These calculated values have been blurred a little, so none is exact

Calculations on arsenic incorporated on the silicon sublattice next to oxygen at an interstitial site in 4H-SiC [P6_3mc] with approximate HSE06 hybrid DFT yield a complex binding energy for As_Si^+ + O_i^2- ⇌ (As_Si-O_i)^- (positive if bound) of 0.44 eV.
With approximate HSE06 hybrid DFT, we obtain for carbon incorporated on the oxygen sublattice next to titanium incorporated on the hafnium sublattice in monoclinic HfO2 (remark: C_O–Ti_Hf(+6) may not be converged; the host may rearrange around C_O(+6); C_O(+6) may not be converged) a complex binding energy for C_O^6+ + Ti_Hf^0 ⇌ (C_O-Ti_Hf)^6+ (positive if bound) of 1.03 eV.
With approximate HSE06 hybrid DFT, we obtain for chlorine incorporated on the oxygen sublattice next to an aluminum vacancy in α-Al2O3 (remark: Cl_O–v_Al can rearrange into a lower defect; v_Al can rearrange into a lower defect) a complex binding energy for neutral defects (positive if bound) of 9.45 eV.